Surrogate-model predictions for known or invented materials:

[ML-DFT (r2SCAN)] Co5Al3 in Pmma, no. 51, (211) slab: electron work function = 4.69 eV
[ML-DFT (r2SCAN)] TiNb14Ir in Cmmm, no. 65, (010) slab: electron work function = 4.53 eV
[ML-DFT (r2SCAN)] Fe2Pt9Zn in Pmn2_1, no. 31, (120) slab: electron work function = 5.23 eV
[ML-DFT (r2SCAN)] Pd8Au in I4/mmm, no. 139, (001) slab: electron work function = 5.01 eV